However they are worded, all statements below give machine-learned estimates of the named method's results, not calculations or measurements. Some random noise has been added.

Based on ML-estimated r2SCAN+rVV10, the work of separation after relaxation for Ta(110) on HfO2(101) (tetragonal zirconia structure) with a sheet density of 1.2e15 O atoms per cm² where the two meet (remark: this method failed a lab check: a work of adhesion's change between two substrates) is estimated at about 1.4 J/m2.
As for Au(001) on β-gallia-type Ga2O3(010) with an amount of Cl equivalent to 0.88 ML between them (remark: not checked against measurements), the relaxed separation energy per unit area with ML-estimated r2SCAN comes out at 0.5 J/m².
With the ML-estimated r2SCAN+rVV10 functional, the work of separation after relaxation for W(110)/FeSi-type RhSi(001) with 2.3 S atoms per square nanometre between film and substrate (remark: this method has passed no lab check, and failed one on pairs that react) works out to 2.7 J/m2.
Question: For a film of Ru(0001) on β-YF3-type YF3(001) with Si at 0.21 monolayer coverage at the interface (remark: this method failed a lab check: a work of adhesion's change between two substrates), what is the work of separation after relaxation in ML-estimated r2SCAN+rVV10? Answer: 0.9 J/m2.
The ML-estimated r2SCAN prediction for the work of adhesion (energy per area to part the interface into relaxed surfaces, leaving the impurity where the energy is lower) of Cu3Au(111) on MgO(001) (rock salt structure) with an amount of Cl equivalent to 0.62 ML trapped beneath the film (remark: not checked against measurements) is 0.48 J/m2.
Next is Mo(110) bonded to rock salt-type TaN(001) with 9.4e14 atoms/cm² of S in between (remark: not checked against measurements), where ML-estimated r2SCAN puts the work of separation (relaxed separated slabs minus the joined interface, per unit area, with the impurity on its preferred side) at about 1.3 J/m2.
Note that the ML-estimated r2SCAN relaxed work of separation for the interface between Ba(110) and MgSiN2(100) (β-NaFeO2 structure) containing O at a coverage of 1/2 ML (remark: not checked against measurements) is 0.8 J/m².
ML-estimated r2SCAN | the Co(0001)/Ta-ended tungsten carbide-type TaN(10-11) interface with Al at an areal density of 2.5 nm^-2 (remark: not checked against measurements) | relaxed work of adhesion | about 4.12 J/m2
